Surrogate-model predictions

Ti5Si4(001) covered by AlB2(10-12) | ML-predicted r2SCAN+rVV10 | work of separation: 3.3 J/m²
Ti5Si4(101) covered by TaSi2(10-10) | ML-predicted r2SCAN+rVV10 | work of separation: 3.77 J/m²
Na4OI2(001) covered by BeO2H2(001) | ML-predicted r2SCAN+rVV10 | work of separation: 0.47 J/m²
film of Ce(111) on polar orthorhombic hafnia-structured HfO2(100) | ML-predicted r2SCAN+rVV10 (remark: this method failed a lab check: a work of adhesion's change between two substrates) | work of separation: 2.05 J/m²
Ge(100) covered by CdCl2(0001) | ML-predicted r2SCAN+rVV10 | work of separation: 0.2 J/m²
Ir2P(110) covered by Ag(111) | ML-predicted r2SCAN+rVV10 | work of separation: 2.47 J/m²
BaPd(010) covered by SrSn(111) | ML-predicted r2SCAN+rVV10 | work of separation: 0.79 J/m²
KI(100) covered by HfRu(100) | ML-predicted r2SCAN+rVV10 (remark: this method failed a lab check: work of separation) | work of separation: 0.87 J/m²
P21/c Co2Al9(101) on P-3m1 TiS2(0001) | ML-predicted r2SCAN+rVV10 (remark: this method failed a lab check: work of separation) | work of separation: 1.63 J/m²
PrB6(111) covered by ZrB12(111) | ML-predicted r2SCAN+rVV10 | work of separation: 3.05 J/m²
Y2MoO6(010) covered by NdCd(110) | ML-predicted r2SCAN+rVV10 (remark: this method failed a lab check: work of separation) | work of separation: 2.1 J/m²
ZrTe(11-20) covered by Ta(110) | ML-predicted r2SCAN+rVV10 | work of separation: 2.63 J/m²
Pnma IrSi(011) on P4/nmm PrOI(001) | ML-predicted r2SCAN+rVV10 (remark: this method failed a lab check: work of separation) | work of separation: 0.29 J/m²
LaZn(100) covered by Cs(110) | ML-predicted r2SCAN+rVV10 | work of separation: 0.55 J/m²
monoclinic MoO2(10-1) covered by TaSb2(20-1) | ML-predicted r2SCAN+rVV10 | work of separation: 0.88 J/m²
SrF2(110) covered by AgCoO2(10-10) | ML-predicted r2SCAN+rVV10 | work of separation: 0.65 J/m²